Properties predicted by machine learning for known or invented materials (not simulated directly)

| crystal | theory | remark | electron barrier height [eV] |
|---|---|---|---|
| ZrAl3 on c-BN(110) | ML-r²SCAN with HSE06 band edges | this method failed a lab check | 2.66 |
| RhBi₂–AlP (001) interface | ML-r²SCAN with HSE06 band edges | this method failed a lab check | 0.80 |
| Mo₂C–AlN (0001̄) interface | ML-r²SCAN with HSE06 band edges | this method failed a lab check | 2.93 |
| HfIr₃–Si (111) interface, with interfacial Sb | ML-r²SCAN with HSE06 band edges | this method failed a lab check | 0.49 |
| TiNi3 on InGaAs2(110) | ML-r²SCAN with HSE06 band edges | this method failed a lab check | -0.15 |
| Au3Cu on GaAs(110) | ML-r²SCAN with HSE06 band edges | this method failed a lab check | 0.81 |
| VRh–Ge (100) interface | ML-r²SCAN with HSE06 band edges | this method failed a lab check | 0.57 |
| Pd5In3 on AlGaN2(0001) | ML-r²SCAN with HSE06 band edges | this method failed a lab check | 1.78 |
| VSn₂–BAs (001) interface | ML-r²SCAN with HSE06 band edges | this method failed a lab check | 1.34 |
| ScPd₃–BeTe (110) interface | ML-r²SCAN with HSE06 band edges | this method failed a lab check | 1.67 |
| ScZn–AlGaAs₂ (001) interface | ML-r²SCAN with HSE06 band edges | this method failed a lab check | 0.60 |
| Sn–SiGe (110) interface | ML-r²SCAN with HSE06 band edges | this method failed a lab check | 0.78 |